Task: estimate the ML-r2SCAN+rVV10 result for amorphous Si92Ni8 oxynitride with 39% N (remark: a learned potential made the glass).
Answer: dens. 2.7 g/cm3

Task: estimate the ML-r2SCAN+rVV10 with HSE06 band edges result for the Si(110)/CaIn2P2(0001) heterojunction.
Answer: ΔE_v (film relative to the substrate) -0.4 eV

Task: estimate the ML-r2SCAN meta-GGA result for Zr3ScN [Cmcm].
Answer: α_V/3 at room temperature 7 ppm/°C

Task: estimate the ML-r2SCAN meta-GGA result for Nb14PtGe [P3m1].
Answer: predicted VBM–CBM gap 0.0 eV